Rough figures, taken from calculations and perturbed at random

Within approximate HSE06, Ca on Ga's site next to Mg on Ga's site in wurtzite GaN (remark: the host may rearrange around Ca_Ga–Mg_Ga(+1)) is found to have a reaction energy gain for Ca_Ga(+1) + Mg_Ga(0) → Ca_Ga–Mg_Ga(+1) of 0.42 eV.